Output of a DFT surrogate for possibly hypothetical materials (not first-principles results)

Calculations on amorphous ZrO₂ with an IrSi overlayer with ML-r2SCAN (remark: a learned potential made the glass; this method failed a lab check) yield an effective work function of 4.13 eV.
Calculations on amorphous Al₂O₃ with a crystalline VWC₂ overlayer with ML-r2SCAN (remark: a learned potential made the glass; this method failed a lab check) yield an effective work function of 4.27 eV.
Calculations on amorphous Al₂O₃ with a Cr₃Ta overlayer, interfacial oxygen 4.5 nm⁻² with ML-r2SCAN (remark: a learned potential made the glass; this method failed a lab check) yield an effective work function of 4.32 eV.
With ML-r2SCAN, we obtain for amorphous Al₂O₃ with a HfV overlayer (remark: a learned potential made the glass; this method failed a lab check) an effective work function of 3.60 eV.
With ML-r2SCAN, we obtain for amorphous ZrO₂ with a Ga₃Re overlayer, interfacial oxygen 4.5 nm⁻² (remark: a learned potential made the glass; this method failed a lab check) an effective work function of 4.28 eV.
Calculations on amorphous Al₂O₃ with a crystalline W₃MoN₄ overlayer, interfacial oxygen 7 nm⁻² with ML-r2SCAN (remark: a learned potential made the glass; this method failed a lab check) yield an effective work function of 5.77 eV.
With ML-r2SCAN, we obtain for amorphous ZrO₂ with a largely disordered HfCu overlayer (remark: a learned potential made the glass; this method failed a lab check) an effective work function of 3.64 eV.
With ML-r2SCAN, we obtain for amorphous HfO₂ with a crystalline Ru₃Rh overlayer (remark: a learned potential made the glass; this method failed a lab check) an effective work function of 4.64 eV.